Estimates, from a fitted model

Columns: ML-estimated volume per atom [Å³ per atom]; ML-estimated shear modulus [GPa]
HDyGeO₄: 11.62 51
Mg0.165Fe3.135Ge: 12.52 57
Li₁.₈Na₀.₂Eu₁.₈₆Nb₃O₁₀: 12.39 67
Ba₂AlBiSe₅: 29.6 20.7
NdIn₂Au₂: 22.6 25.9
Tl₃Sn₂P₉Pb₃S₂₂: 23.8 13.3
Eu₄Ge₃Se₉Cl₂: 27.4 17.2
Fe₂Ge: 12.34 50
KNb₃SiRu₄O₁₈: 12.70 59
YbZn₃Ru₂O₉ (P6₃/mmc, #194): 11.15 56
Sm₄H₁₂N₂Cl: 11.08 33.7
Li₅H₇(S₂O₉)₂: 10.22 16.7
MnW₂S₅: 18.26 39.0
Ti₄.₉₆₈Si₂.₂₅₀₈B₀.₃₉₇₂Al₀.₃₉₂: 15.24 94
Rb₃Sb₀.₁₄Bi₁.₈₆Cl₉: 31.9 7.9
Sr2Ca2Bi2O: 28.5 29.1